Properties predicted by machine learning for known or invented materials.

With ML-r2SCAN meta-GGA, we obtain for amorphous Sc₂O₃-doped Al₂O₃ (15 mol% Sc₂O₃) (remark: a learned potential made the glass) a static dielectric constant of 10.0.

Calculations on a-Si₀.₆₇La₀.₃₃O₁.₄₃N₀.₂₇ with an ML model of a learned potential yield a mass density of 3.94 g/cm^3.

With ML-r2SCAN+rVV10, we obtain for Nb₂NiSe₆(101̄0) (space group P3̄m1) a workfunction of 5.48 eV.

With ML-r2SCAN meta-GGA, we obtain for PrBeAsO (space group P4/nmm) a static dielectric constant ε_0 of 18.7.

Calculations on Mn₃Co₃Sn₂(112̄0) (space group R3m) with ML-BEEF-vdW, on RPBE's structures yield a S adsorption energy (BEEF-vdW) of -2.36 eV.

Calculations on the (001) surface of Ta3WRu (space group Cmcm) with ML-r2SCAN meta-GGA yield a workfunction of 4.66 eV.

Calculations on a Li atom occupying a Ca lattice site in Ba₂Ca(BO₃)₂ (space group C2/m) with ML-HSE06 hybrid DFT (remark: further charges may be stable) yield a (0/-) defect level above the top of the valence band of 0.66 eV.

With ML-HSE06 hybrid DFT, we obtain for Ga₃F₈ (space group Cc) an estimated band gap E_g of 4.42 eV.

Calculations on Ti₂V₂Mg (space group I4/mmm) with ML-r2SCAN meta-GGA yield a ΔH_f of 0.03 eV/atom.

Calculations on amorphous Si65Al35 oxynitride with 30% N with ML-r2SCAN with HSE06's shift (remark: a learned potential made the glass; this method failed a lab check) yield an estimated Tauc gap energy E_T of 5.55 eV.

Calculations on FeSbO₃ (space group Pnma) with ML-r2SCAN meta-GGA (remark: without LO-TO splitting) yield a highest optical phonon frequency at Γ of 645 cm⁻¹.

Calculations on Ni₃Hg₅Sb (space group P4̄m2) with ML-r2SCAN+rVV10, quasi-harmonic to first order yield a mean linear thermal expansion coefficient at 300 K from r2SCAN of 17.6 ppm/K.

With ML-r2SCAN meta-GGA, we obtain for Ta₅Ti₁₂Ru₉Pt₄ (space group Cmmm) a shear modulus of 97 GPa.

With ML-r2SCAN meta-GGA, we obtain for LiSc3Te4 (space group I4/mmm) an estimated band gap E_g of 0.00 eV.

With ML-r2SCAN meta-GGA, we obtain for K₄PbO₃ (space group Pbca) a CBM effective mass of 1.54 m_e.

Calculations on a-S₈₁Sn₈In₆Te₅ with ML-r2SCAN+rVV10 (remark: a learned potential made the glass) yield a formation energy relative to the pure elements of -0.07 eV/atom.